Surrogate-model predictions

4H-SiC, Sn in place of one Si atom beside a F_Si substitution
functional: estimated HSE06
reaction energy gain for F_Si(-1) + Sn_Si(0) → F_Si–Sn_Si(-1): 0.74 eV

bulk 2H-WS2, Ga_W-Ti_W pair
functional: estimated HSE06
binding energy for all-neutral constituents: 0.2 eV

CuAu-I ordered InGaAs2 in P-4m2, one B atom in place of a host Ga atom with P occupying one Ga site as its nearest neighbour, an ordered alloy
functional: surrogate HSE06
binding energy (attraction positive) for B_Ga(0) + P_Ga(+2) → B_Ga–P_Ga(+2): -0.04 eV

Hf0.5Zr0.5O2 in hafnia's polar orthorhombic form, with Hf and Zr in alternate (001) planes, Ta_Hf-Cu_i pair
functional: ML-predicted HSE06
binding energy for E_F pinned at mid-gap: 0.09 eV

wurtzite GaN, nearest-neighbor pair of Ca in place of one Ga atom and C at a N site
functional: estimated HSE06
complex binding energy for total charge +2: 2.18 eV

alpha-quartz SiO2 in P3221, F on O's site next to Zn on Si's site
functional: estimated HSE06
binding energy of the neutral pair: 6.48 eV

monoclinic HfO2, Mg atom occupying a Hf site next to a Na_i interstitial
functional: estimated HSE06
charge-neutral pair binding energy: 4.78 eV

hafnon (HfSiO4), single Sn atom replacing Si in the first coordination shell of F substituting for O
functional: ML-HSE06
neutral complex dissociation energy: 1.51 eV

alpha-Al2O3 in R-3c, substitutional fluorine on the oxygen sublattice next to nickel at an aluminum site
functional: surrogate HSE06
binding energy (positive if they attract) (Fermi level at mid-gap): 0.94 eV

silicon, Co_i-F_i pair
functional: estimated HSE06
neutral-state association energy: 1.57 eV

beta-Si3N4, Ge atom occupying a Si site paired with Zn substituting for Si
functional: ML-HSE06
energy released by the reaction Ge_Si(-2) + Zn_Si(-2) → Ge_Si–Zn_Si(-4): -1.45 eV

rutile GeO2, C on Ge's site next to Te on O's site
functional: surrogate HSE06
binding energy (positive if they attract) (C_Ge(0) + Te_O(+1) → C_Ge–Te_O(+1)): 1.82 eV

zinc-blende GaAs in F-43m, Ti-on-Ga substitution and one Co atom in an interstitial position side by side
functional: ML-estimated HSE06
binding energy (positive if they attract) (Ti_Ga(0) + Co_i(+1) + e⁻ → Ti_Ga–Co_i(0)): 0.17 eV

germanium, Co in place of one Ge atom paired with Si replacing a Ge atom
functional: estimated HSE06
pair binding energy at total charge 0: 0.01 eV

C in Fd-3m, Cr on C's site next to interstitial Cu
functional: estimated HSE06
fixed-charge binding energy (q = 0): 1.77 eV

β-Ga2O3 in C2/m, Ag substituting for Ga adjacent to interstitial O
functional: surrogate HSE06
stabilization energy of the pair in Ag_Ga(-2) + O_i(0) → Ag_Ga–O_i(-2): 0.37 eV